Compound	Symmetry	System	Method	Remark	Result
Ba2ScNbS6	C2/m	vacancy-mediated barium self-diffusion, ion charge: 2, path: the easiest	ML-HSE06 on a learned potential's paths	-	migration barrier 1.44 eV
CaRuO3	R-3c	-	ML-r²SCANh	-	electronic permittivity 9.6
MnIn4O7	P21/m	-	ML-r²SCAN	-	static dielectric constant 14.1
germanium monoxide (GeO)	C2/m	-	ML-r²SCAN+rVV10	without LO-TO splitting	highest zone-center phonon 635 cm-1
amorphous Si4As48Se7S41	-	-	an ML model of a learned potential	-	density 3.28 g/cm³
bilayer CsTaCl6	-	-	ML-r²SCAN+rVV10	this method failed a lab check	work of separation 0.220 J/m²
BaIn2O4	R-3	-	ML-r²SCAN0	-	static dielectric constant 9.3
Sc3CoC4 contact on β-Ga2O3(010)	-	-	ML-r²SCAN with HSE06 band edges	this method failed a lab check	electron barrier 0.13 eV
orthorhombic CsPbBr3(010) with an orthorhombic BaPd(010) overlayer	-	-	ML-r²SCAN+rVV10	this method failed a lab check	work of separation 0.99 J/m²
YPbSn2(010)	Cmcm	-	ML-LDA	-	work function 4.26 eV
interface of β-Al0.5In0.25Ga1.25O3 with β-In0.25Al0.75GaO3, pseudomorphic on β-Ga2O3(010)	-	-	an ML model of a dielectric-dependent hybrid + SOC	this method failed a lab check	hole barrier from the first layer into the second 0.08 eV
TbAuAl2(012)	Cmcm	-	ML-GGA-PBEsol	-	surface energy 1.40 J/m2